Surrogate-model predictions

ML-predicted r2SCAN run on MoS2 in P63/mmc, interstitially diffusing Ca with charge +2, bulk 2H finished: activation energy for migration = 1.42 eV
surrogate HSE06 run on diamond cubic Si in Fd-3m, single Mn interstitial next to a single Si vacancy (remark: shallow levels aren't counted) finished: position of the +1/0 level above the VBM = 0.36 eV
ML-predicted HSE06 run on wurtzite GaN, nearest-neighbor pair of a Ni atom at an interstitial site and a F interstitial (remark: shallow levels aren't counted) finished: ε(0/-1) referenced to the valence band edge = 2.36 eV
ML-HSE06 run on monoclinic HfO2, nearest-neighbor pair of a Hf atom at an interstitial site and Se replacing an O atom finished: energy released by the reaction Se_O(0) + Hf_i(+1) → Se_O–Hf_i(+1) = 0.61 eV
ML-estimated r2SCAN run on tetragonal ZrO2, interstitial Au carrying total charge -1 finished: migration energy = 1.31 eV
ML-HSE06 run on alpha-Al2O3 in R-3c, Fe on Al's site next to Si on Al's site finished: charge-neutral pair binding energy = 4.03 eV
ML-HSE06 run on quartz (SiO2) in P3221, Re on Si's site next to S on O's site (remark: shallow levels aren't counted) finished: (0/-1) level measured from the valence band maximum = 6.03 eV
estimated HSE06 run on sinoite (Si2N2O), nearest-neighbour pair of one Cl atom in place of a host N atom and Ba occupying one Si site finished: binding energy of the pair in charge state +1 = 3 eV
ML-estimated r2SCAN run on zinc-blende ZnSe, S on the Se site paired with a Se vacancy in the +2 charge state finished: migration barrier = 1.47 eV
surrogate HSE06 run on diamond-cubic Ge, Zn-on-Ge substitution and Bi substituting for Ge on neighbouring sites finished: Fermi-level-dependent binding energy at the valence band's top = 0.8 eV
estimated HSE06 run on 4H-SiC, complex of a Na_Si substitution and a V_Si vacancy finished: binding energy of the pair in charge state -2 = 1.15 eV
estimated r2SCAN run on bcc Mo, Se_Mo-V_Mo pair finished: migration energy = 1.58 eV